| Crystal | Space group | System | Functional | Remark | Result |
|---|---|---|---|---|---|
| Fm-3m ScAs(100) on I4/mmm Bi2O2Te(101) | - | - | ML-r2SCAN+rVV10 | this method failed a lab check | work of separation 0.69 J/m² |
| C₃V₂O₈ | P1̄ | (001) surface plane | ML-r2SCAN+U | - | ionization energy 6.10 eV |
| Al3Ta on amorphous Al2O3 with 7 O/nm² between them | - | - | ML-DFT-r2SCAN | a learned potential made the glass | unrelaxed work of separation 2.20 J/m² |
| Li2InAlS4 | I-4 | - | ML-DFT-r2SCAN | - | electronic permittivity 4.32 |